| Compound | Method | Remark | Effective work function (EWF) [eV] |
|---|---|---|---|
| crystalline MoZr on amorphous ZrO2 | ML-DFT-r2SCAN | a learned potential made the glass; this method failed a lab check | 3.62 |
| film of largely disordered Sc₃W on a-SiO₂ | ML-DFT-r2SCAN | a learned potential made the glass; this method failed a lab check | 3.28 |
| TaSn on amorphous HfO2 | ML-DFT-r2SCAN | a learned potential made the glass; this method failed a lab check | 4.36 |
| crystalline Zr3Nb on amorphous ZrO2 with 2 O/nm² between them | ML-DFT-r2SCAN | a learned potential made the glass; this method failed a lab check | 3.57 |
| film of Tc₃Ti on a-HfO₂ | ML-DFT-r2SCAN | a learned potential made the glass; this method failed a lab check | 3.97 |
| film of Os₃Ta on a-HfSiO₄ | ML-DFT-r2SCAN | a learned potential made the glass; this method failed a lab check | 4.49 |
| film of BeTc on a-SiO₂ | ML-DFT-r2SCAN | a learned potential made the glass; this method failed a lab check | 4.09 |
| Sb on amorphous Al2O3 | ML-DFT-r2SCAN | a learned potential made the glass; this method failed a lab check | 4.48 |
| AuIr on amorphous Al2O3 | ML-DFT-r2SCAN | a learned potential made the glass; this method failed a lab check | 4.96 |
| film of AlIn on a-Al₂O₃ | ML-DFT-r2SCAN | a learned potential made the glass; this method failed a lab check | 3.78 |
| film of ZrCd on a-SiO₂ | ML-DFT-r2SCAN | a learned potential made the glass; this method failed a lab check | 3.74 |
| film of largely disordered Sc₃Ir on a-HfO₂ | ML-DFT-r2SCAN | a learned potential made the glass; this method failed a lab check | 3.42 |